ML estimates for materials that may not exist (not simulated directly).

NaTlZn2Te4 [I-42m, no. 121] by ML-HSE06 -> estimated band gap Eg 1.21 eV
ZnSc4Se7 [Cm, no. 8] by ML-HSE06 -> estimated band gap Eg 1.15 eV